Approximate values from a learned model for real and hypothetical materials (not simulated directly):

We ran ML-DFT-r2SCAN on Mg5Ge2Te2Pd10 in P63/mmc and found that its ρλ figure of merit along the worst transport axis is 33.2 ×10⁻¹⁶ Ω m².

When La4SiBiS2 in P2/m, No. 10 is calculated with ML-r²SCAN+rVV10, the reflectance trough wavelength is 604 nm.

When TiMg2MnSi in I4mm is calculated with ML-DFT-r2SCAN, the Im ε_inter at ħω = 3 eV is 16.3.

We ran ML-r²SCAN+rVV10 with HSE06 band edges on RbCl (100)/Tl2O3 (010) (Fdd2) and found that its ΔEc (RbCl relative to Tl2O3) is 4.51 eV.